Rough figures, taken from calculations and perturbed at random

At the approximate HSE06 level, a N_O substitution next to zinc at an aluminum site in α-Al2O3 in R-3c shows a 0/-1 charge-state transition energy above the VBM of 2.25 eV.
According to approximate HSE06, W on Hf's site next to Y on Hf's site in HfZrO4 in Pc (an ordered alloy) (remark: some electrons of W_Hf–Y_Hf(-4) may be the host's own; some electrons of W_Hf–Y_Hf(-5) may be the host's own; W_Hf–Y_Hf(-5) may not be converged) has a ε(-4/-5) above the valence band maximum of 5.97 eV.
According to approximate HSE06, He migration by the interstitial mechanism in HfO2 in Pca21 (polar orthorhombic, charge 0) has an energy barrier for diffusion (excluding formation) (along [0 0 1]) of 1.23 eV.
At the approximate HSE06 level, a complex of substitutional Be on the Ga site and Cl occupying one O site at nearest-neighbour separation in β-Ga2O3 shows a fixed-charge binding energy for Be_Ga(0) + Cl_O(+1) → Be_Ga–Cl_O(+1) of 0.8 eV.
At the approximate HSE06 level, the Si-on-La substitution paired with N on the O sublattice at nearest-neighbour distance in hexagonal La2O3 in P-3m1 shows a neutral-state association energy of 2.76 eV.
According to approximate r2SCAN, vacancy-assisted As on Si sites (with V_Si) in charge state 0 in SiC (3C, unpaired electrons: 1) has a migration barrier (in all three dimensions) of 4.56 eV.
According to approximate HSE06, a complex of As at a Si site and Ga on the Si site in alpha-quartz SiO2 in P3221 has a binding energy for all-neutral constituents of 3.86 eV.
According to approximate HSE06, substitutional Ge on the Y sublattice diffusing with a Y vacancy [-2] in bixbyite Y2O3 has a kinetic barrier to long-range diffusion (in all three dimensions) of 2.8 eV.
At the approximate HSE06 level, a nearest-neighbor pair of a V_Ga vacancy and a Si_Ga substitution in wurtzite GaN shows a binding energy (positive if they attract) (Fermi level at the valence band's top) of -0.08 eV.
At the approximate HSE06 level, Al on B's site next to B on N's site in bulk hexagonal BN (remark: B_N(+1) may not be converged) shows a binding energy of the pair in charge state +2 of 2.44 eV.
At the approximate HSE06 level, interstitial Na diffusion in InGaAs2 in P-4m2 (ordered zinc-blende, charge +1) shows a rate-limiting migration barrier (within the (0 0 1) plane) of 0.8 eV.
At the approximate HSE06 level, the Nb_Sn-Zn_Sn complex in rutile SnO2 shows a +1/0 level, VBM-referenced of 0.4 eV.